Within ML-r²SCAN, Be4SiAs (No. 123) is found to have a square root of the mean-square Fermi velocity of 8 ×10⁵ m/s.